Estimates, from a fitted model

compound | ML-estimated band gap [electron volts]
CoCl₃ = 2.27
RuAs4 = 0.31
MnInPO = 0.85
TmAg₃Te₃ = 0.56
Nd3Mo(ClO2)3 = 3.13
KSr3Sn7As7 = 0.54
Pb₀.₉₆Cd₀.₀₄I₂ = 2.48
Mg₁.₈Ba₀.₂NF = 3.92
Mn₀.₁₇Zn₀.₈₃SiN₂ = 3.92
Cu₂Se₀.₄S₀.₆ = 1.55
TbBa₂SbTe₅ (Cmc2₁) = 1.05
ZnTi₂Be₂Ba₈As₁₀ = 0.81
HgSb = 0.42
SrTa2Ag4SeO10 = 2.80
Mn₂BaO₂ = 1.23
CoNd₂PO₆ = 2.58
Ba₆Eu₄Sb₆S₉O₁₂ = 1.71
Ni₀.₃I₀.₇Sn = 0.85
Al₀.₉₄Ag₀.₀₆OI = 3.94
Sr₂SnS₃.₂Se₀.₈ = 2.37
LiSiCu₃S₄ = 2.97
Zn₃As₀.₆₈P₀.₃₂N = 0.94
K₆CuSeMo₃S₁₂ = 1.81
CuIO₂F₂ = 2.61